ML estimates for materials that may not exist:

| compound | space group | theory | ΔE$_f$ [eV atom⁻¹] |
|---|---|---|---|
| Mn$_2$LaSbS$_5$ | C2/m | ML-r2SCAN+rVV10 | -1.2 |
| Rb$_2$TcI$_5$Br | I4mm | ML-r2SCAN+rVV10 | -1.0 |
| SbV3Ga5 | P6/mmm | ML-r2SCAN | -0.2 |
| RuNbO5 | P-1 | ML-r2SCAN | -1.9 |